Al on the Ge site (Al_Ge) in Na2GeTe2Se [Cmc2_1, #36] was studied in ML-HSE06 (remark: further charges may be stable), where its (-/0) level relative to the valence band maximum equals 0.50 eV.

Within ML-r2SCAN, the (121) surface of ScFeSi [Imma] is found to have a vacuum work function of 3.86 eV.